Task: estimate the ML-DFT (r2SCAN) result for tetragonal Co5Ni5Y6Zr4 (P4/nmm).
Answer: plasma frequency 2.2 eV

Task: estimate the ML-r2SCAN with HSE06 band edges result for interstitial Ta in Tm4TaNb3O16 (P1) (remark: further charges may be stable; 4f levels left out).
Answer: transition level above valence band (0/-1) 4.4 eV

Q: What does ML-DFT (r2SCAN) give for WRh3 on CdS(000-1)?
A: The interface energy is 1.0 J/m².

Q: What does an ML model of a learned potential give for Si-Sr-Y-O-N glass (cation ratio Si:Sr:Y = 49:47:4, N/(N+O) = 0.34)?
A: The density is 3.8 g/cm³.

Task: estimate the ML-DFT (r2SCAN) result for HfSb in contact with a-HfSiO4 (remark: a learned potential made the glass; this method failed a lab check).
Answer: effective work function 4.2 eV

Q: What does ML-DFT (r2SCAN) give for AuVTeO6 (R-3m)?
A: The predicted band gap is 0.0 eV.

Task: estimate the ML-HSE06 with spin–orbit coupling result for the In0.8125Ga0.1875As0.4375P0.5625/GaSb0.5As0.5 interface, (110) orientation, at the in-plane lattice constant of InP (remark: this method failed a lab check).
Answer: electron barrier from the first layer into the second 0.3 eV

Task: estimate the ML-DFT (r2SCAN) result for Gd2SiO5 (C2/c).
Answer: shear modulus 53 GPa

Q: What does ML-r2SCAN+rVV10 give for LaCrO3(100) grown on MgSiAs2(101) (remark: this method failed a lab check)?
A: The work of separation is 1.3 J/m².

Q: What does ML-DFT (r2SCAN) give for the (011) face of orthorhombic Ac2HfS5 (Pnma) (from the bulk band edges)?
A: The ionization energy is 4.8 eV.

Task: estimate the ML-r2SCAN+rVV10 with HSE06 band edges result for a film of SiS2(010) on PrBr3(10-11) (remark: 4f levels left out).
Answer: valence offset (film less substrate) 0.7 eV

Q: What does ML-DFT (r2SCAN) give for HfGe on SiGe(001)?
A: The interface energy is 1.3 J/m².